ML-r²SCAN gives KSrGa4PdPt (space group Cmcm) an intrinsic resistivity at 300 K of 27 uOhm cm. ML-r²SCAN with HSE06 band edges predicts that the point defect S(i) in Bi2GeS5 (space group Cmc21) (at the defect's most favorable μ limit) (remark: further charges may be stable) has a formation energy (EF = Eg/2) of 0.9 eV. ML-r²SCAN gives BaBiNbO6 (space group P-31c) (T = 300 K) a lattice contribution to thermal conductivity in the isotopically pure limit of 2.6 W m⁻¹ K⁻¹. ML-r²SCAN+rVV10 gives a (100) slab of Th3As3P (space group I213) a valence band maximum below the vacuum level of 4.4 eV. an ML model of the study of a defect (r²SCAN+rVV10, against HSE06's band edges) gives the point defect H(i) in GeSb2Br2 (space group P-3m1) (remark: further charges may be stable) a defect formation energy at mid-gap under the most favorable growth conditions of 1.3 eV. ML-r²SCAN gives ScPd4WGa2 (space group P4/mmm) a B0 of 173 GPa. ML-vdW-DF-cx gives Hf17Te18 (space group P4mm) an estimated bandgap energy of 0.0 eV. ML-r²SCAN gives PbSn4(PO4)6 (space group R-3) an estimated bandgap energy of 4.4 eV. ML-r²SCAN gives amorphous Si70Ti13Pb10B7 oxide (remark: a learned potential made the glass) a static dielectric constant ε0 of 5.9. ML-r²SCAN gives NbSbO4 (space group Cc) an estimated bandgap energy of 2.8 eV. ML-r²SCAN predicts that a (02-21) slab of Ca3TeRu4 (space group R-3m) has a surface energy of 0.7 J/m2. ML-r²SCAN predicts that B3AsSe2 (space group P63mc) has a clamped-ion permittivity ε∞ computed with the r2SCAN functional of 7.7.